Rough figures, taken from calculations and perturbed at random.

With exchange and correlation described by approximate DFT (r2SCAN), the lowest energy found relative to the nearest-neighbour configuration for defects 4.47 Å apart in charge state -3 for a carbon–lanthanum defect pair (C(O)–La(Zr)) in monoclinic zirconium oxide (P21/c) is about -0.54 eV.
The approximate DFT (r2SCAN) result for the lowest energy found relative to the nearest-neighbour configuration for defects 4.21 Å apart in charge state 0 of F on O's site next to N on O's site in ZrSiO4 (I41/amd) is about 0.08 eV.
Density functional theory with approximate DFT (r2SCAN) puts the lowest energy found relative to the nearest-neighbour configuration for defects 5.28 Å apart in charge state +1 for a rhenium–vacancy defect pair (Re(W)–V(Se)) in 2H-tungsten diselenide at about 0.0 eV.
Within approximate DFT (r2SCAN), the lowest energy found relative to the nearest-neighbour configuration for defects 4.5 Å apart in charge state 0 for a scandium–scandium defect pair (Sc(Ga)–Sc(Ga)) in wurtzite gallium(III) nitride comes to -0.02 eV.
When a carbon–phosphorus defect pair (C(Ge)–P(Ge)) in diamond-cubic germanium is treated with approximate DFT (r2SCAN), the lowest energy found relative to the nearest-neighbour configuration for defects 4.01 Å apart in charge state +1 is about -0.41 eV.
For reference, the approximate DFT (r2SCAN) lowest energy found relative to the nearest-neighbour configuration for defects 4.26 Å apart in charge state -2 for La on Hf's site next to N on O's site in HfZrO4 (Pc, an ordered alloy) is about -0.06 eV.
Entry for a gallium–nitrogen defect pair (Ga(Si)–N(C)) in 4H-silicon carbide: approximate DFT (r2SCAN) lowest energy found relative to the nearest-neighbour configuration for defects 3.61 Å apart in charge state 0 = 0.70 eV.
For F on O's site next to a vacancy of Y in cubic Y2O3 (Ia-3), we find the approximate DFT (r2SCAN) lowest energy found relative to the nearest-neighbour configuration for defects 4.72 Å apart in charge state -2 to be about 0.5 eV.
With the approximate DFT (r2SCAN) functional, the lowest energy found relative to the nearest-neighbour configuration for defects 4.7 Å apart in charge state -1 for Cu on Ga's site next to S on As's site in zinc-blende GaAs (F-43m) works out to 0.5 eV.
